Values estimated by a neural network for real and hypothetical materials (not calculations):

* rhombohedral Ag6 Ba1 F8 in No. 148: ML-DFT (r2SCAN) n_max − n_min 0.02
* rhombohedral Se1 Sr3 Te2 in No. 146: ML-hybrid DFT (HSE06) n_max − n_min 0.00